## glassy TiO2-MgO (molar ratio 53:47)
ML-r2SCAN+rVV10 results
remark: a learned potential made the glass
elastic modulus: 125 GPa

## glassy aluminum-nitrogen-hydrogen (73 at.% Al, 21 at.% N and 6 at.% H, ρ = 2.418 g/cm³)
ML-r2SCAN+rVV10 results
remark: a learned potential made the glass
elastic modulus: 136 GPa

## glassy W$_{17.4}$B$_{6.9}$Zr$_{3.2}$Al$_{1.4}$O$_{71.1}$
ML-r2SCAN+rVV10 results
remark: a learned potential made the glass
elastic modulus: 39.6 GPa

## glassy tantalum-silicon (54 at.% Ta and 46 at.% Si)
ML-DFT-r2SCAN results
remark: a learned potential made the glass; the modulus is about 15% above a fully relaxed glass's
elastic modulus: 201 GPa